1. SrPt₂Al (Pnma, #62): ML-r2SCAN bulk resistivity × electron mean free path 21.1 ×10⁻¹⁶ Ω m²
2. Zr₆NbTi (Fmmm, #69): ML-r2SCAN bulk resistivity × electron mean free path 12.4 ×10⁻¹⁶ Ω m²
3. BaAgSn3 (P42/mmc): ML-r2SCAN bulk resistivity × electron mean free path 23.8 ×10⁻¹⁶ Ω m²
4. La₈Cu₇Si₆AgBi₂ (P6₃mc, #186): ML-r2SCAN bulk resistivity × electron mean free path 74 ×10⁻¹⁶ Ω m²
5. HfAl₄Cu₇Ni₆ (P2₁/m, #11): ML-r2SCAN bulk resistivity × electron mean free path 14.6 ×10⁻¹⁶ Ω m²
6. Ni₂ZnSb₂ (C2/m, #12): ML-r2SCAN bulk resistivity × electron mean free path 12.9 ×10⁻¹⁶ Ω m²
7. AuSn₂Te₂ (C2/c, #15): ML-r2SCAN+rVV10 bulk resistivity × electron mean free path 31.0 ×10⁻¹⁶ Ω m²
8. BaAuGeRe₃ (P2₁/m, #11): ML-r2SCAN+rVV10 bulk resistivity × electron mean free path 27.1 ×10⁻¹⁶ Ω m²
9. Ta3AlN (Im-3): ML-r2SCAN bulk resistivity × electron mean free path 15.9 ×10⁻¹⁶ Ω m²
10. Ba₃LaY₂S₆ (C2/m, #12): ML-r2SCAN+rVV10 bulk resistivity × electron mean free path 22.6 ×10⁻¹⁶ Ω m²
11. RhPt₃Sb₈ (R3̄, #148): ML-r2SCAN bulk resistivity × electron mean free path 29.7 ×10⁻¹⁶ Ω m²
12. Ir4Ga8Si (I41/acd): ML-r2SCAN bulk resistivity × electron mean free path 36.6 ×10⁻¹⁶ Ω m²